Estimates, from a fitted model

Columns: ML-estimated energy gap [eV]; ML-estimated volume per atom [Å³]
Sr2B4H2O9 | 6.35 10.22
LiCa2ReP4 | 1.05 20.1
SrAsHO4 | 5.18 13.11
In0.91Cd0.09NbO4 | 4.23 12.07
Na0.95Zn0.05Ge1.95Ga0.05N3 | 3.35 12.37
Mg3Gd2(PO4)4 | 6.96 11.86
Li0.95Ag0.05H3As2O7 | 4.12 10.44
Cd0.39Hg0.61O | 2.02 15.40
AgAuSe4 | 0.67 23.1
Sr0.3Hg0.7O | 2.59 17.25
Cu2.1Zn1.02Ge0.616P0.154Si0.2Se4 (I-4) | 1.49 21.5
Ba0.1Li2.1Zn0.94Si0.48Ge0.48S4 (I-4) | 3.36 19.81
CsZnSeClO4 | 4.92 20.6
Ag2.4Ba6Sn4.6S16 | 1.95 26.7
TbI0.6Br2.4 | 3.98 35.3
Na12N4S13 | 2.28 21.2
BaYGe4N7 | 3.46 13.55
AgAlHfS4 | 2.13 21.1
Cd0.926Al0.0264Ga0.0396Te1.008 | 1.52 33.0
EuCa2Bi2 | 0.59 34.9
Li2BaSiPd2Se8 | 1.25 24.1
Dy3MgCrSnO9 | 3.23 11.75
RbCaBr3 (Pnma) | 6.40 34.8
CsBr3 | 2.53 38.1
Rb4CdSb2Cl12 | 2.98 30.8
S2.93Sb2Se0.07 (R-3m) | 1.60 24.5
Rb1.44Mn1.55Ti6.45O16 | 2.06 12.47
Ba2Sc0.05Y0.95InSe5 | 2.27 29.5
BaS3Sn | 1.69 24.7
BeTe3 | 0.98 28.9
BaCr0.01Mo0.99O4 (I41/a) | 4.32 16.57
BaCo2TeS4 | 1.08 21.4